Estimates from a network trained on simulations for possibly hypothetical materials

Calculations on Sr4TaMn2Se3O17 (space group P-1) with ML-r²SCAN+U (remark: without LO-TO splitting) yield a top zone-centre optical mode of 865 cm-1.

Calculations on the Ba0.5Pb0.5TiO3–LaAl0.25Sc0.75O3 heterointerface on LaScO3(001) with an ML model of a dielectric-dependent hybrid + spin-orbit coupling (remark: this method failed a lab check) yield a ΔE_c (LaAl0.25Sc0.75O3 relative to Ba0.5Pb0.5TiO3) of 2.88 eV.

Calculations on hexagonal Ir2CuB (space group P63/mmc, hexagonal) with ML-r2SCAN meta-GGA yield an incompressibility of 270 GPa.

With ML-r2SCAN meta-GGA, we obtain for FeCo3Si2 (space group Imma) an incompressibility of 236 GPa.

Calculations on the Cd(0001)/PbO(001) (litharge structure) interface with ML-r²SCAN+rVV10 with HSE06 band edges yield an electron injection barrier of 0.77 eV.

Calculations on Ca2ZnAsP (space group Cmc21) with ML-r2SCAN meta-GGA yield an ε_∞ of 8.7.

With ML-r²SCAN+rVV10, we obtain for chalcopyrite CaGeN2 (temperature: 300) a κ_L (avg., isotopically pure, 300 K, r2SCAN-BTE) of 7.5 W/m·K.

Calculations on Tl2Ti5O11 (space group I-4m2) with ML-HSE06 hybrid DFT yield an ε_∞ of 4.94.

Calculations on LaAlO3/SrHf0.75Sn0.25O3 on SrTiO3(001) with an ML model of a dielectric-dependent hybrid + spin-orbit coupling (remark: this method failed a lab check) yield a ΔE_c (SrHf0.75Sn0.25O3 relative to LaAlO3) of 0.85 eV.

Calculations on the amorphous SiO2/HfO2 interface modified by an oxide layer of 75 at.% Ca and 25 at.% Lu on a cation basis with ML-r2SCAN meta-GGA (remark: a learned potential made the glass; this method failed a lab check; the HfO2 is largely crystalline) yield a change in threshold voltage of -0.737 V.

Calculations on trigonal Sc2YS3 (space group P-3m1, trigonal) with ML-r2SCAN meta-GGA yield an incompressibility of 105 GPa.

With ML-HSE06 hybrid DFT, we obtain for V_Zn in orthorhombic BaZn2B2O7 (space group Cmcm, orthorhombic) (remark: further charges may be stable) a (0/−) defect level above the top of the valence band of 1.29 eV.